These calculated values have been blurred a little, so none is exact

Crystal & Space group & System & Functional & Remark & Result \\
\hline
Y2O3 & Ia-3 & migration of interstitial magnesium, bixbyite, charge +2 & approximate HSE06 & - & migration energy (in all three dimensions) 1.47 eV \\
BN & P63/mmc & diffusing Cl interstitials [-1], hexagonal & approximate r2SCAN & - & hopping barrier for long-range diffusion (within the (0 0 1) plane) 0.29 eV \\
Nb & Im-3m & Pd migration by the vacancy mechanism, bcc, on Nb's site, paired with a vacancy of Nb & approximate r2SCAN & - & migration barrier (in all three dimensions) 1.35 eV \\
La2O3 & P-3m1 & C migration by the vacancy mechanism, hexagonal, on O's site, paired with a vacancy of O, charge 0 & approximate r2SCAN & - & long-range migration barrier (within the (0 0 1) plane) 1.26 eV \\
zinc-blende ZnS & - & interstitial Al atom [+1] & approximate r2SCAN & - & rate-limiting migration barrier (in all three dimensions) 0.76 eV \\
Hf0.5Zr0.5O2 in hafnia's polar orthorhombic form, with Hf and Zr in alternate (001) planes & - & Ca in interstitial configuration, q = +2 & approximate HSE06 & r2SCAN's barrier changed by +0.34 eV from the smaller supercell to the larger, so it may not be converged in the cell's size & migration barrier (along [1 0 0]) 2.2 eV \\
zinc-blende AlAs & - & interstitial Cl atoms, q = -1 & approximate r2SCAN & r2SCAN's barrier changed by -0.40 eV from the smaller supercell to the larger, so it may not be converged in the cell's size & rate-limiting migration barrier (in all three dimensions) 1.31 eV \\
wurtzite AlN & - & Ru atom at an interstitial site in charge state +2 & approximate HSE06 & - & migration barrier (within the (0 0 1) plane) 3.39 eV \\
HfSiO4 & I41/amd & W interstitial, q = +6, zircon-type & approximate r2SCAN & - & hopping barrier for long-range diffusion (along [0 0 1]) 1.14 eV \\
ZnO & P63mc & Cu hopping via vacancies, wurtzite, on Zn's site, paired with a vacancy of Zn, charge -2, unpaired electrons: 1 & approximate HSE06 & - & migration barrier (within the (0 0 1) plane) 1.44 eV \\
Al2O3 & R-3c & interstitial N atoms, q = +3, corundum & approximate r2SCAN & r2SCAN's barrier changed by +0.36 eV from the smaller supercell to the larger, so it may not be converged in the cell's size & long-range migration barrier (in all three dimensions) 3.33 eV \\
NiSi2 & - & Al on the Ni site paired with a Ni vacancy, fluorite-type & approximate r2SCAN & In r2SCAN the search met a form with two or more host atoms on other elements' sites, 3.2 eV under the path's top & kinetic barrier to long-range diffusion (in all three dimensions) 3.52 eV \\
rhombohedral YOF & - & Ti_i carrying total charge +2, unpaired electrons: 2 & approximate HSE06 & 1 of the search's elastic bands or relaxations gave no result, which could hide a lower path; r2SCAN's barrier changed by +0.44 eV from the smaller supercell to the larger, so it may not be converged in the cell's size; In r2SCAN the search met a form with two or more host atoms on other elements' sites, 3.8 eV under the path's top & long-range migration barrier (within the (0 0 1) plane) 4.09 eV \\
rutile GeO2 & - & Ta on interstitial sites in charge state +3 & approximate r2SCAN & - & hopping barrier for long-range diffusion (along [0 0 1]) 2.84 eV \\
SrTiO3 & I4/mcm & B migration by the interstitial mechanism, tetragonal, charge +3 & approximate r2SCAN & - & diffusion barrier (in all three dimensions) 2.16 eV \\
rock-salt TiN & - & substitutional Ga on the Ti sublattice diffusing with a Ti vacancy & approximate r2SCAN & The lowest form has the vacancy as far from the guest as the definition allows, so they may repel, and be kept together only by the definition & energy barrier for diffusion (excluding formation) (in all three dimensions) 3.14 eV \\
diamond & - & +1 state of diffusing In interstitials & approximate HSE06 & In r2SCAN a form with the displaced host atom further from the guest, or the host further rearranged, lies up to 0.6 eV below the lowest compact form; At the highest saddle the closed shell isn't the lowest electronic state; If the spin changes on the way, to 2 unpaired electrons, the barrier in r2SCAN could be as low as 4.68 eV; If the spin changes on the way, to 2 unpaired electrons, the barrier in HSE06 could be as low as 4.81 eV & energy barrier for diffusion (excluding formation) (in all three dimensions) 5.15 eV \\
ZrSiO4 & - & interstitial N atom with charge -3, zircon-type & approximate r2SCAN & - & migration enthalpy (in all three dimensions) 1.93 eV \\
wurtzite GaN & - & Zn_Ga–V_Ga pair in charge state -4 & approximate HSE06 & The guest and the vacancy have formal charges of one sign, so they may repel, and be kept together only by the definition & rate-limiting migration barrier (within the (0 0 1) plane) 2.73 eV \\
In0.5Ga0.5As, with In and Ga in alternate (001) planes (the real alloy is mostly random) & - & Al(i) carrying total charge +3 & approximate HSE06 & - & hopping barrier for long-range diffusion (within the (0 0 1) plane) 1.01 eV \\
germanium & - & F interstitial, q = -1 & approximate r2SCAN & - & migration energy (in all three dimensions) 0.39 eV \\
BAs & - & interstitial F atoms in the +1 charge state, zinc-blende & approximate r2SCAN & At the lowest form or the saddle a carrier is only weakly bound, and spreads over much of the supercell; The program warned of excitonic_instability at the lowest form or on the highest hop, so an electronic state may not be the lowest & long-range migration barrier (in all three dimensions) 1.94 eV \\
Sc2O3 & - & Ag interstitial with charge +1, bixbyite & approximate HSE06 & - & migration barrier (in all three dimensions) 1.31 eV \\
LaAlO3 & - & interstitial He, q = 0, rhombohedral & approximate HSE06 & - & migration enthalpy (in all three dimensions) 0.94 eV \\
Si2N2O & Cmc21 & In(i) [+1], orthorhombic & approximate r2SCAN & - & migration energy (along [0 0 1]) 0.81 eV \\
SnO2 & P42/mnm & Br on interstitial sites, q = +1, rutile & approximate r2SCAN & - & long-range migration barrier (along [0 0 1]) 0.03 eV \\
SiGe & F-43m & diffusing Br interstitials, q = -1, ordered zinc-blende & approximate HSE06 & - & migration barrier (in all three dimensions) 1.28 eV \\
GaP & F-43m & migration of interstitial Zr, zinc-blende, charge +1, unpaired electrons: 3 & approximate HSE06 & If the spin changes on the way, to 1 unpaired electrons, the barrier in r2SCAN could be as low as 1.49 eV; If the spin changes on the way, to 1 unpaired electrons, the barrier in HSE06 could be as low as 1.59 eV & migration energy (in all three dimensions) 2.77 eV \\
MgO & - & C_O–V_O complex carrying total charge -2, rock-salt & approximate HSE06 & - & diffusion barrier (in all three dimensions) 4.8 eV \\
hcp Ti & - & Pt_Ti with a neighbouring V_Ti & approximate r2SCAN & - & activation energy for migration (within the (0 0 1) plane) 1.04 eV \\
Al & Fm-3m & Mg_Al + V_Al complex, fcc & approximate r2SCAN & - & migration barrier (in all three dimensions) 1.09 eV \\
SnO & P4/nmm & migration of interstitial aluminum, tetragonal, charge +1 & approximate r2SCAN & r2SCAN's barrier changed by +0.39 eV from the smaller supercell to the larger, so it may not be converged in the cell's size & kinetic barrier to long-range diffusion (within the (0 0 1) plane) 1.86 eV \\